Output of a DFT surrogate for real and hypothetical materials (not simulated directly):

Formula & Functional & Interfacial energy per unit area (γ_int) [J m⁻²] \\
\hline
TiFe/gallium nitride (101̄0) interface & ML-r²SCAN & 0.9 \\